Neither calculated nor measured, every value below is a machine-learned model's estimate of what the named method would find. Some random noise has been added.

The ML-estimated hybrid DFT (HSE06) number for the binding energy of the complex for neutral pair from neutral constituents (energy released on pairing) of a Bi-for-O substitution adjacent to interstitial Ag (Bi_O–Ag_i) in o-hafnium(IV) oxide (Pca21, No. 29) is about 3.7 eV.
Checked the ML-estimated hybrid DFT (HSE06) binding energy Eb (positive = bound) for neutral defects for the complex formed by tin replacing silicon and chromium in an interstitial position (Sn(Si)–Cr(i)) in alpha-quartz silicon(IV) oxide (#154) and got 1.38 eV.
ML-estimated hybrid DFT (HSE06) | Cd on Ce's site next to interstitial Na in ceria (CeO2) (Fm-3m) | binding energy (positive if they attract) (between neutral defects) | 3.3 eV
ML-estimated hybrid DFT (HSE06) puts the pairing energy for neutral defects (energy released on pairing) for the (Co<sub>i</sub>–Ru<sub>i</sub>) defect complex in zinc-blende cadmium(II) telluride at 1.73 eV.
The predicted complex binding energy (neutral pair from neutral constituents, energy released on pairing) for Zn_{Al}–Liᵢ in zinc-blende aluminium arsenide (F-43m), using ML-estimated hybrid DFT (HSE06), is 2.2 eV.
Using ML-estimated hybrid DFT (HSE06), we find that the binding energy (positive if they attract) (between neutral defects) for Ba(Sn)–Ge(Sn) in α-SnO is 0.34 eV.
Going by ML-estimated hybrid DFT (HSE06), the Eb (neutral pair from neutral constituents, positive means attraction) for a Sn-for-Ca substitution adjacent to a Si-for-F substitution (Sn_Ca–Si_F) in cubic calcium difluoride should be 4.6 eV.
The ML-estimated hybrid DFT (HSE06) value of the binding energy (positive if they attract) (between neutral defects) for Bi on O's site next to interstitial Ta in wurtzite ZnO (P63mc) is 1.8 eV.
System: Bi on Cd's site next to interstitial Ru in zinc-blende CdTe (F-43m); functional: ML-estimated hybrid DFT (HSE06); binding energy of the complex for neutral defects (energy cost of separating the pair): 1.2 eV.
We report the ML-estimated hybrid DFT (HSE06) E_bind for neutral pair from neutral constituents (energy cost of separating the pair) for a vacancy of N next to Au on B's site in h-BN (P63/mmc) as 9.0 eV.
In ML-estimated hybrid DFT (HSE06), the binding energy E_b (neutral defects, > 0 is attractive) associated with C on Se's site next to O on Se's site in 2H-WSe2 (P63/mmc) is about -0.5 eV.
Entry for H_i-Sr_Zn in zinc oxide (ZnO): ML-estimated hybrid DFT (HSE06) binding energy of the complex for neutral pair from neutral constituents (energy cost of separating the pair) = about 0.86 eV.
When the Co interstitial complexed with Hf at the Sn position in rutile tin dioxide (P4$_{2}$/mnm) is treated with ML-estimated hybrid DFT (HSE06), the association energy (neutral pair from neutral constituents, > 0 is attractive) is about 0.85 eV.
For H on O's site next to interstitial vanadium in cubic Sc2O3 (Ia-3), we find the ML-estimated hybrid DFT (HSE06) E_bind (isolated defects minus complex) for neutral pair from neutral constituents to be about 1.6 eV.
In the case of a pair made of copper at the germanium position and hydrogen at the oxygen position in tetragonal GeO2, the binding energy for neutral pair from neutral constituents (positive if bound) from ML-estimated hybrid DFT (HSE06) is 1.2 eV.
We consider selenium-site phosphorus next to tungsten-site rhenium in 2H-WSe$_{2}$, for which the ML-estimated hybrid DFT (HSE06) binding energy (positive if they attract) (between neutral defects) is about 0.7 eV.
Note that the ML-estimated hybrid DFT (HSE06) binding energy (positive if they attract) (between neutral defects) for a complex of a F-on-P substitution and an Au-on-Ga substitution in zinc blende gallium phosphide (#216) is 3.2 eV.
Property: binding energy (positive if they attract) (between neutral defects); system: the nickel–nickel complex (Niᵢ–Niᵢ) in rutile tin dioxide (P4₂/mnm); ML-estimated hybrid DFT (HSE06) value: about -0.1 eV.
